ML-r2SCAN meta-GGA predicts that B and Pt on each other's sites in orthorhombic palladium platinum boride (Pd3PtB) [No. 74] (charge: 0) has a total energy change on exchanging the positions of two nearby atoms of 3.40 eV.
ML-r2SCAN meta-GGA gives P and In on each other's sites in orthorhombic In3PS2 [No. 71] (charge: 0) a total energy change on exchanging the positions of two nearby atoms of 2.32 eV.
ML-r2SCAN meta-GGA gives Ba and Ir on each other's sites in trigonal Ba10Zr6Ag2Ir3Ru5 [No. 164] (charge: 0) a total energy change on exchanging the positions of two nearby atoms of 3.49 eV.
ML-r2SCAN meta-GGA predicts that Ni and Y on each other's sites in orthorhombic Y-Sc-Ni compound YScNi4 [No. 74] (charge: 0) has a total energy change on exchanging the positions of two nearby atoms of 2.46 eV.
ML-r2SCAN meta-GGA predicts that Ru and Ge on each other's sites in YRuGe [Pnma] (charge: 0) has a total energy change on exchanging the positions of two nearby atoms of 2.05 eV.
ML-r2SCAN meta-GGA predicts that Ta and V on each other's sites in orthorhombic vanadium tantalum carbide (V3TaC4) [No. 65] (charge: 0) has a total energy change on exchanging the positions of two nearby atoms of -0.01 eV.
ML-r2SCAN meta-GGA gives Rh and Mo on each other's sites in orthorhombic molybdenum rhodium nitride (Mo3RhN) [No. 63] (charge: 0) a total energy change on exchanging the positions of two nearby atoms of 1.44 eV.
ML-r2SCAN meta-GGA gives Mg and Co on each other's sites in monoclinic magnesium cobalt sulfide (Mg3Co4S8) [No. 8] (charge: 0) a total energy change on exchanging the positions of two nearby atoms of -0.10 eV.
ML-r2SCAN meta-GGA predicts that Ag and Ge on each other's sites in ScAgGe [P63mc] (charge: 0) has a total energy change on exchanging the positions of two nearby atoms of 1.76 eV.
ML-r2SCAN meta-GGA predicts that O and Sb on each other's sites in monoclinic Sb3O4F [No. 9] (charge: 0) has a total energy change on exchanging the positions of two nearby atoms of 4.72 eV.
ML-r2SCAN meta-GGA gives Mg and Si on each other's sites in monoclinic Mg3SiPN5 [No. 4] (charge: 0) a total energy change on exchanging the positions of two nearby atoms of 2.38 eV.
ML-r²SCAN+rVV10 gives Ag and Bi on each other's sites in cubic silver bismuth sulfide (AgBi5S8) [No. 216] (charge: 0) a total energy change on exchanging the positions of two nearby atoms of 0.26 eV.